Surrogate-model predictions

cubic LaRu2(111) on cubic K2Pt(111) | ML-r2SCAN+rVV10 (remark: this method failed a lab check: work of separation) | work of separation: 1.6 J/m2
tetragonal TiAl3(001) on orthorhombic CoB(210) | ML-r2SCAN+rVV10 | work of separation: 4.5 J/m2
rhombohedral Bi4Se3(0001) on orthorhombic Ir2Si(010) | ML-r2SCAN+rVV10 | work of separation: 1.4 J/m2
CsCl-type TiRe(100) on cubic ZrO2(111) | ML-r2SCAN+rVV10 (remark: this method failed a lab check: work of separation) | work of separation: 2.2 J/m2
Cmcm HfGe2(001) on P-62m Pd2Si(10-10) | ML-r2SCAN+rVV10 | work of separation: 2.7 J/m2
Pm-3m ScRh3(110) on F-43m ZnSe(110) | ML-r2SCAN+rVV10 (remark: this method failed a lab check: work of separation) | work of separation: 2.3 J/m2
NiAl(110)/Sr-terminated orthorhombic perovskite-type SrHfO3(010) interface | ML-r2SCAN+rVV10 (remark: this method failed a lab check: a work of adhesion's change between two substrates) | work of separation: 1.1 J/m2
tetragonal SrTiN2(001) on tetragonal In2S3(001) | ML-r2SCAN+rVV10 | work of separation: 1 J/m2